ML-r2SCAN+U and HSE06 predicts that orthorhombic Cr₄Mn₃NiO₁₀ (Ima2, orthorhombic) has a maximum effective transverse piezoelectric coefficient e31,f of 0.09 C m⁻².

ML-r²SCAN gives tetragonal K₂NbO₆Ta (P4mm, tetragonal) a maximum effective transverse piezoelectric coefficient e31,f of 1.2 C m⁻².

ML-r2SCAN+rVV10 and r2SCAN gives Ag2In2OS3 (C2) a maximum effective transverse piezoelectric coefficient e31,f of 0.6 C m⁻².

ML-r²SCAN gives rhombohedral CsZn₂(BO₃)F₂ (cesium zinc borate fluoride) (R32, rhombohedral) a maximum effective transverse piezoelectric coefficient e31,f of 0.11 C m⁻².

ML-r2SCAN+rVV10 and HSE06 gives triclinic AgAs₂Se₆Ta (P1, triclinic) a maximum effective transverse piezoelectric coefficient e31,f of 0.6 C m⁻².

ML-r²SCAN predicts that monoclinic La₂O₉Ti₃ (P2₁, monoclinic) has a maximum effective transverse piezoelectric coefficient e31,f of 1.3 C m⁻².

ML-r2SCAN+U and HSE06 predicts that trigonal CuNb₂O₆ (copper(II) niobate) (P321, trigonal) has a maximum effective transverse piezoelectric coefficient e31,f of 1.0 C m⁻².

ML-r2SCAN+rVV10 and r2SCAN predicts that monoclinic Ag₃Cs₉S₈Sb₄Te₈ (Cc, monoclinic) has a maximum effective transverse piezoelectric coefficient e31,f of 0.15 C m⁻².

ML-r²SCAN gives tetragonal Na₆PbSe₅ (I4mm, tetragonal) a maximum effective transverse piezoelectric coefficient e31,f of 0.20 C m⁻².

ML-r²SCAN predicts that trigonal Be₃Cd₂S₄Te₂Zn (P3, trigonal) has a maximum effective transverse piezoelectric coefficient e31,f of 0.17 C m⁻².

ML-r2SCAN+rVV10 and r2SCAN gives monoclinic AsBO₆Si (C2, monoclinic) a maximum effective transverse piezoelectric coefficient e31,f of 0.34 C m⁻².

ML-r²SCAN gives HgZnSe2 (Pmn21) a maximum effective transverse piezoelectric coefficient e31,f of 0.33 C m⁻².

ML-r²SCAN gives trigonal O₂SnZn (P3m1, trigonal) a maximum effective transverse piezoelectric coefficient e31,f of 1.5 C m⁻².

ML-r2SCAN+U and HSE06 gives Sr3Co2CuO6 (Pca21) a maximum effective transverse piezoelectric coefficient e31,f of 0.4 C m⁻².

ML-r²SCAN predicts that monoclinic Cs₄Ga₃InSe₈ (Cc, monoclinic) has a maximum effective transverse piezoelectric coefficient e31,f of 0.16 C m⁻².

ML-r2SCAN+rVV10 and r2SCAN predicts that tetragonal AlCs₂ITe₂ (I4̄m2, tetragonal) has a maximum effective transverse piezoelectric coefficient e31,f of 0.08 C m⁻².

ML-r²SCAN gives tetragonal BiGaNi₂Zr₂ (I4̄2d, tetragonal) a maximum effective transverse piezoelectric coefficient e31,f of 0.11 C m⁻².

ML-r2SCAN and HSE06 gives orthorhombic C₂CuK₂O₆ (Fdd2, orthorhombic) a maximum effective transverse piezoelectric coefficient e31,f of 0.32 C m⁻².

ML-r2SCAN+U and HSE06 gives orthorhombic Ba₂Cr₂O₅ (Ima2, orthorhombic) a maximum effective transverse piezoelectric coefficient e31,f of 0.5 C m⁻².

ML-r²SCAN gives rhombohedral BaMn₂O₆Sr (R3, rhombohedral) a maximum effective transverse piezoelectric coefficient e31,f of 0.5 C m⁻².

ML-r2SCAN+U and HSE06 gives monoclinic Co₄Cu₂O₁₅Sr₃Te (P2, monoclinic) a maximum effective transverse piezoelectric coefficient e31,f of 0.5 C m⁻².

ML-r2SCAN+U and HSE06 gives Ni2TaO3(PO4) (Cm) a maximum effective transverse piezoelectric coefficient e31,f of 1.0 C m⁻².

ML-r2SCAN+rVV10 and r2SCAN predicts that tetragonal MgP₄Si₂Zn (I4̄, tetragonal) has a maximum effective transverse piezoelectric coefficient e31,f of 0.12 C m⁻².

ML-r²SCAN gives tetragonal AlHgLa₃Mg₂S₉ (P4mm, tetragonal) a maximum effective transverse piezoelectric coefficient e31,f of 0.6 C m⁻².